Estimates for ideal, clean interfaces

Pm-3m Sc3InN(110) on Pa-3 PdSb2(110) / surrogate r2SCAN+rVV10 / work per unit area to separate the interface into two free surfaces 2.88 J m⁻²
CdTe (110) (F-43m)/MoSe2 (0001) (P6_3/mmc) / surrogate r2SCAN+rVV10 / work per unit area to separate the interface into two free surfaces 0.22 J m⁻²